Surrogate-model predictions

Compound, Symmetry, Case, Method, Result
In2O3, Ia-3, "N migration by the vacancy mechanism, bixbyite, on O's site, paired with a vacancy of O, charge -1", ML-estimated r2SCAN, migration enthalpy 2.36 eV
SnO, P4/nmm, "Cr migration by the interstitial mechanism, tetragonal, charge +3", surrogate HSE06, migration barrier 1.07 eV
TiO2, I41/amd, "interstitial Bi [+5], anatase", surrogate r2SCAN, long-range migration barrier 2.08 eV
LaAlO3, -, "+3 state of Ga atom at an interstitial site, rhombohedral", surrogate r2SCAN, activation energy for migration 0.93 eV
Sc2O3, Ia-3, "+2 state of the Nb interstitial, bixbyite", ML-predicted HSE06, long-range migration barrier 2.29 eV
ZnO, P63mc, "diffusing Se interstitials with charge +1, wurtzite", ML-HSE06, diffusion barrier 0.8 eV
TiC, Fm-3m, "Nb_Ti with a neighbouring V_Ti, rock-salt", ML-r2SCAN, migration barrier 5.44 eV
fcc Ag, -, Nb(Ag) diffusing via V(Ag), ML-r2SCAN, migration barrier 0.66 eV
GeO2, -, "interstitial Fe in charge state 0, rutile", ML-predicted HSE06, long-range migration barrier 0.32 eV
SnO2, -, "interstitial Br atom in the +1 charge state, rutile", ML-estimated HSE06, energy barrier for diffusion (excluding formation) 0.56 eV
Si2N2O, -, "C on the N site paired with a N vacancy in the +2 charge state, orthorhombic", surrogate HSE06, rate-limiting migration barrier 4.07 eV
4H-SiC, -, Sn_Si-V_Si pair in the +1 charge state, estimated r2SCAN, kinetic barrier to long-range diffusion 6.4 eV
SiO2, P3221, "interstitial B atoms in the +1 charge state, α-quartz", ML-r2SCAN, migration enthalpy 1.58 eV
CdTe, F-43m, "interstitial W atoms in the 0 charge state, zinc-blende", estimated r2SCAN, migration energy 0.76 eV
germanium, -, mobile interstitial Fe in charge state +3, surrogate HSE06, migration barrier 0.65 eV
TiSi2, Fddd, "substitutional S on the Si sublattice diffusing with a Si vacancy, C54", estimated r2SCAN, migration barrier 0.97 eV